Neural-network predictions for materials that may not exist (not first-principles results).

Ta–Ni–Sr–B metallic glass (56 at.% Ta, 16 at.% Ni, 9 at.% Sr and 19 at.% B) by ML-r²SCAN (remark: a learned potential made the glass) → formation energy 0.0 eV/atom
a-Sr–C–N–H (59 at.% Sr, 19 at.% C, 5 at.% N and 17 at.% H, 2.350 g/cc) by ML-r2SCAN+rVV10 (remark: a learned potential made the glass) → formation energy -0.2 eV/atom
Fe–Sn–P metallic glass (61 at.% Fe, 12 at.% Sn and 27 at.% P) by ML-r²SCAN (remark: a learned potential made the glass) → formation energy 0.0 eV/atom
a-As–Sb–P–Se (13 at.% As, 18 at.% Sb, 10 at.% P and 59 at.% Se) by ML-r2SCAN+rVV10 (remark: a learned potential made the glass) → formation energy -0.1 eV/atom
amorphous Fe60Ca34Nb6 by ML-r²SCAN (remark: a learned potential made the glass) → formation energy 0.2 eV/atom
a-Si0.55Na0.25K0.2Ox by ML-r2SCAN+rVV10 (remark: a learned potential made the glass) → formation energy -2.7 eV/atom
amorphous Si75Zr25 oxynitride with 8% N by ML-r2SCAN+rVV10 (remark: a learned potential made the glass) → formation energy -2.9 eV/atom
a-In0.72Ge0.2Al0.08Ox by ML-r2SCAN+rVV10 (remark: a learned potential made the glass) → formation energy -1.9 eV/atom